# Surrogate-model predictions for possibly hypothetical materials (not calculations)

Compound  Space group  System  Functional  Remark  Result
non-crystalline Te-Ge-W (34 at.% Ge and 15 at.% W, balance Te)  -  -  ML-r²SCAN+rVV10  a learned potential made the glass  formation energy 0.04 eV/atom
Hg0.3125Zn0.6875Se0.375Te0.625/Zn0.4375Mg0.5625Te on CdS0.5Te0.5(001)  -  -  ML-HSE06+SOC  this method failed a lab check  hole barrier from the first layer into the second 0.40 eV
P4_2/mnm MgF2(110) deposited on F-43m BeTe(110)  -  -  ML-r²SCAN+rVV10 with HSE06 band edges  -  valence offset (film less substrate) -6.66 eV
non-crystalline Si31.5Sc4.3O54N10.3  -  -  an ML model of a learned potential  -  density 2.50 g/cm³
Si0.625Ge0.3125Sn0.0625/Si0.78125Ge0.21875 on Ge(001)  -  -  ML-HSE06+SOC  this method failed a lab check  hole barrier from the first layer into the second 0.09 eV
Ca2Sc2Sb2O  I4/mmm  -  ML-r2SCAN meta-GGA  -  phonon-limited resistivity at 300 K 67 μΩ cm
CMoNZr3  No. 187  -  ML-r2SCAN meta-GGA  -  mean linear thermal expansion at 300 K 5.8 ppm/K
CoMgNiRh  No. 99  -  ML-r2SCAN meta-GGA  -  plasma frequency 5.07 eV
ScAs on H-terminated diamond(001)  -  -  ML-r2SCAN meta-GGA  -  interface energy 1.66 J/m²
Au5CoMg6  No. 65  -  ML-r2SCAN meta-GGA  -  plasma frequency 5.96 eV
BaBi2O4  No. 166  -  ML-HSE06+D3  without LO-TO splitting  top optical phonon 693 cm-1
Co2Pd  Cmcm  -  ML-r²SCAN, quasi-harmonic to first order  -  mean linear thermal expansion at 300 K by r2SCAN 13.0 10⁻⁶/K
Pd4Ti5Zn  No. 47  -  ML-r2SCAN meta-GGA  -  energy of formation -0.48 eV/atom
BCaH2O5Sc  No. 31  -  ML-r²SCAN+rVV10, quasi-harmonic to first order  -  mean linear thermal expansion at 300 K by r2SCAN 9.3 10⁻⁶/K
KNbO3/AgTaO3 interface, strained to KNbO3 (001)  -  -  an ML model of a dielectric-dependent hybrid+SOC  this method failed a lab check  electron barrier from the first layer into the second 0.80 eV
Mo6Ni16Si7  No. 225  -  ML-r2SCAN meta-GGA  without LO-TO splitting  top optical phonon 459 cm-1
Ge2MnNi3  No. 164  -  ML-r²SCAN, quasi-harmonic to first order  -  mean linear thermal expansion at 300 K by r2SCAN 17.6 10⁻⁶/K
GaGeSe  R-3m  -  ML-HSEsol  -  energy of formation -0.45 eV/atom
Cu2In9S16Sb3Se4  No. 156  -  ML-r²SCAN+rVV10  without LO-TO splitting  top optical phonon 341 cm-1
Ga2La3O9Rh  No. 164  -  ML-HSE06 hybrid DFT  -  predicted band gap 3.28 eV
BaAu4As2  C2/m  -  ML-r²SCAN+rVV10  -  energy of formation -0.42 eV/atom
Cd dissolved in Ni at 850 K  -  -  ML-r2SCAN meta-GGA  -  free energy of segregation to grain boundaries -0.72 eV
HgN2O6  No. 14  migration of the Hg vacancy, ion charge: 2, path: the easiest  ML-HSE06 on a learned potential's paths  -  migration barrier 0.97 eV
MoO2F2  P63  -  ML-HSE06 hybrid DFT  -  predicted band gap 4.72 eV
Na2CdSnGeS6  C2/m  -  ML-HSE06 hybrid DFT  -  energy of formation -0.75 eV/atom
Au2Ni3Rh2  No. 139  -  ML-r2SCAN meta-GGA  -  shear modulus 65 GPa
non-crystalline lanthanum scandium silicon oxide (La0.56Sc0.29Si0.15O1.575)  -  -  an ML model of a learned potential  -  density 5.15 g/cm³
Sb(0001) on ZnAl2O4(001)  -  -  ML-r²SCAN+rVV10 with HSE06 band edges  -  electron barrier 2.97 eV
O6RbSV  No. 19  -  ML-r2SCAN meta-GGA  -  electronic permittivity 3.07
CaCrF5  No. 19  -  ML-r²SCAN+U  -  mean electron mass 8.4 m_e
GaPd4Sb3Zr4 (010)  No. 44  -  ML-r2SCAN meta-GGA  -  surface energy 1.50 J/m2
monolayer InSe supported on Ir(100)  -  -  ML-r²SCAN+rVV10 with HSE06 band edges  this method failed a lab check  electron barrier 0.75 eV